{"formula": "strontium nickel plutonium sulfide SrNiPuS3", "sg": "Cmcm", "xc": "ML-r²SCAN", "rms electron group velocity at EF [×10⁵ m/s]": 1.36}
{"formula": "eulytite (Bi4Si3O12)", "xc": "ML-r²SCAN", "vibrational free energy F_vib at T = 200 K [meV/atom]": 60.8}
{"formula": "titanium zinc carbide Ti4ZnC3", "sg": "Pc", "xc": "ML-r²SCAN", "unscreened Drude ħω_p [eV]": 3.08}
{"formula": "Sc4BaSbSe2", "sg": "P4mm", "xc": "ML-r2SCAN+rVV10", "B [GPa]": 59}
{"formula": "SrFe2(AsS4)2F2", "sg": "P2_12_12_1", "xc": "ML-r²SCAN", "predicted band-gap deformation potential dE_g/d ln V [eV]": 0.56}
{"formula": "SrZn2SiPF7", "sg": "P4/nmm", "xc": "ML-r²SCAN", "dE_g/dP [meV/GPa]": 29}
{"formula": "silver zinc phosphide Ag4ZnP12", "sg": "P2_1", "xc": "ML-r²SCAN", "minimum lattice contribution to the thermal conductivity [W m⁻¹ K⁻¹]": 0.781}
{"formula": "strontium gadolinium copper selenide SrGdCuSe3", "sg": "Pnma", "xc": "ML-r2SCAN+rVV10 shifted to the HSE06 gap", "theoretical maximum power conversion efficiency of a 0.5 μm thick solar cell from direct absorption [%]": 13.6}
{"formula": "PaCl4Br", "sg": "I4/m", "xc": "ML-HSE06", "predicted Eg^dir (with SOC) [eV]": 3.26}
{"formula": "PbBAsO5", "sg": "P3_1", "xc": "ML-r2SCAN shifted to the HSE06 gap", "direct absorption edge (α = 10 μm⁻¹) [eV]": 5.89}
{"formula": "lead dysprosium copper telluride PbDyCuTe3", "sg": "R3", "xc": "ML-r²SCAN", "minimum lattice contribution to the thermal conductivity [W m⁻¹ K⁻¹]": 0.336}
{"formula": "PbNiTeO6", "sg": "P-31c", "xc": "ML-r²SCAN", "predicted Eg (with SOC) [eV]": 0.16}
{"formula": "intermetallic LaTi2Zn9", "sg": "C2/m", "xc": "ML-r²SCAN", "reflectivity (550 nm) [%]": 54.9}
{"formula": "Co3Rh4", "sg": "R-3", "xc": "ML-r²SCAN", "energetic preference for ferromagnetism over the lowest-lying alternative ordering [meV per magnetic atom]": 64}
{"formula": "ordered ZrAs0.5P0.5Pd5", "sg": "P4/nmm", "xc": "ML-r²SCAN", "max. plasma freq. [eV]": 3.18}
{"formula": "scandium manganese copper oxide ScMnCuO4", "sg": "P3m1", "case": "at 300 K", "xc": "ML-r2SCAN+U", "lattice thermal conductivity κL [W m⁻¹ K⁻¹]": 5.5}
{"formula": "Tb2CoGeO6", "sg": "P21/c", "xc": "ML-r2SCAN+U", "zero-point energy correction [meV/atom]": 63.7}
{"formula": "barium nickel vanadium oxide BaNi2V2O8", "sg": "R-3", "xc": "ML-r²SCAN", "highest lattice vibrational frequency [cm^-1]": 932}
{"formula": "CsCuO(O2)", "sg": "P2_1/c", "case": "at 300 K", "xc": "ML-r2SCAN+U+rVV10", "lattice contribution to the thermal conductivity with 100 nm grains [W m⁻¹ K⁻¹]": 1.37}
{"formula": "mercury scandium sulfide HgSc2S4", "sg": "P6_3/m", "xc": "ML-r2SCAN shifted to the HSE06 gap", "predicted absorption onset energy minus bandgap [eV]": 0.190}
{"formula": "calcium tin antimonide Ca4SnSb", "sg": "P4/mmm", "xc": "ML-r²SCAN", "abs. cross section per particle volume (small sphere in water, 700–1350 nm) [μm²/μm³]": 2.26}
{"formula": "Sc8SiP3Te4", "sg": "R-3m", "xc": "ML-r²SCAN", "Poisson ratio": 0.226}
{"formula": "intermetallic BaCaPdAg", "sg": "R3m", "xc": "ML-r²SCAN", "abs. cross section per particle volume (small sphere in water, 400–700 nm) [μm²/μm³]": 32.3}
{"formula": "Pm-3m BaNbO3(110) on Pnnm FeSe2(010)", "xc": "ML-r2SCAN+rVV10 with HSE06 band edges", "remark": "this method failed a lab check", "p-SBH [eV]": 0.86}
{"formula": "osmium bromide OsBr2", "sg": "P-3m1", "xc": "ML-HSE06", "reflectance in the transparent region below the gap": 0.169}
{"formula": "intermetallic PdPt2Al", "sg": "P4/mmm", "xc": "ML-r²SCAN", "C44 [GPa]": 103.6}
{"formula": "calcium manganese germanide Ca2MnGe5", "sg": "I-42m", "xc": "ML-r²SCAN", "ε2^inter(1 eV)": 33.3}
{"formula": "Li2Te4SeO14", "sg": "P-1", "xc": "ML-r²SCAN", "splitting of the top two valence bands [eV]": 0.103}
{"formula": "BaMgClO6", "sg": "P-1", "xc": "ML-r2SCAN shifted to the HSE06 gap", "direct absorption edge (α = 10 μm⁻¹) [eV]": 2.53}
{"formula": "C14H16CdN2O6Mo", "sg": "Pm", "xc": "ML-r2SCAN+rVV10", "minimum lattice contribution to the thermal conductivity [W m⁻¹ K⁻¹]": 0.87}
{"formula": "ZnH4B4O4", "sg": "C2/c", "xc": "ML-r²SCAN", "sum of infrared (IR) band intensities [km/mol]": 5538}
{"formula": "Ba3RuIrO6", "sg": "C2/c", "xc": "ML-r²SCAN", "predicted derivative of the smallest direct gap with respect to ln V [eV]": 0.23}